Task: estimate the ML-r²SCAN+rVV10 result for a-As7Ge34S25Te34 (remark: a learned potential made the glass).
Answer: formation energy -0.1 eV atom⁻¹

Task: estimate the ML-r²SCAN result for Cu3VO3(01-11) (space group P-3, no. 147).
Answer: specific surface energy 0.7 J/m2

Task: estimate the ML-r²SCAN+rVV10 with HSE06 band edges result for GaTe monolayer contacted by Ga(010) (remark: this method failed a lab check).
Answer: n-type SBH 0.7 eV

Task: estimate the ML-r²SCAN result for Ga4Ni3Ge6Pd2Pt15 (space group P4/nmm, no. 129).
Answer: Drude plasma energy ħΩ_p 2.9 eV

Q: What does ML-r²SCAN give for CaCF (space group C2/m, no. 12)?
A: The hole mass is 7 m_e.

Task: estimate the ML-r²SCAN result for amorphous Co40Y38Al22 oxynitride with 36% N (remark: a learned potential made the glass).
Answer: static dielectric constant 17

Task: estimate the ML-HSE06+SOC result for the interface of AlAs0.1875P0.8125 with GaAs0.375P0.625, (001) orientation, at the in-plane lattice constant of GaAs (remark: this method failed a lab check).
Answer: conduction-band offset (GaAs0.375P0.625 minus AlAs0.1875P0.8125) 0.5 eV

Task: estimate the ML-r²SCAN+rVV10 result for a-C16Co45H17Si22 (mass density 1.909 g cm⁻³) (remark: a learned potential made the glass).
Answer: Young's modulus (Y) 138 GPa

Q: What does ML-r²SCAN give for BaPtAs(0001) (space group P63/mmc, no. 194)?
A: The work function φ is 1.4 eV.

Task: estimate the ML-r²SCAN result for ZrW2N3 (space group P-62c, no. 190).
Answer: predicted VBM–CBM gap 0.0 eV

Q: What does ML-r²SCAN+rVV10 give for Bi2Te3(0001)/CuS2(100) (remark: this method failed a lab check)?
A: The separation work is 0.3 J/m2.

Task: estimate the ML-r²SCAN result for Cs9Na6GaAtCl16 (space group P-4, no. 81).
Answer: clamped-ion permittivity ε_∞ computed with the r2SCAN functional 2.6

Task: estimate the ML-HSE06 result for K3Sn5Cl3F10 (space group Cmcm, no. 63).
Answer: predicted VBM–CBM gap 4.1 eV

Task: estimate the ML-r²SCAN result for Sr2ScO3I(100) (space group P4/nmm, no. 129).
Answer: ionization energy 4.9 eV

Q: What does ML-HSE06 give for hafnyl sulfate(001) (space group C2/c, no. 15) (from the bulk band edges)?
A: The ionization energy is 9.9 eV.

Q: What does ML-r²SCAN give for BaGa3 (space group R-3m, no. 166)?
A: The predicted VBM–CBM gap is 0.0 eV.